Estimates for ideal, clean interfaces

## P63/mmc Ti3AlC2(0001) on 6H SiC(0001)A
ML-predicted r2SCAN+rVV10 results
remark: this method failed a lab check: work of separation
work of separation (WoS): 5.2 J m⁻²

## CoF2(100) (P4_2/mnm)/MnF2(110) (P4_2/mnm)
ML-predicted r2SCAN+rVV10 results
work of separation (WoS): 0.8 J m⁻²

## ErSb(100) (Fm-3m)/PrPt2(100) (Fd-3m)
ML-predicted r2SCAN+rVV10 results
work of separation (WoS): 1.9 J m⁻²

## TbAs(100) (Fm-3m)/ZnRh2O4(100) (Fd-3m)
ML-predicted r2SCAN+rVV10 results
remark: this method failed a lab check: work of separation
work of separation (WoS): 3 J m⁻²

## LaMg3(110) (Fm-3m)/TaB2(10-11) (P6/mmm)
ML-predicted r2SCAN+rVV10 results
work of separation (WoS): 2.6 J m⁻²

## Ni3Sn4(100) (C2/m)/CoSn2(100) (I4/mcm)
ML-predicted r2SCAN+rVV10 results
work of separation (WoS): 2 J m⁻²

## ZrB2(11-20) (P6/mmm)/TaS3(10-1) (P2_1/m)
ML-predicted r2SCAN+rVV10 results
work of separation (WoS): 1.3 J m⁻²

## ThCu2P2(10-11) (P-3m1)/LaCuO2(01-12) (R-3m)
ML-predicted r2SCAN+rVV10 results
work of separation (WoS): 1.2 J m⁻²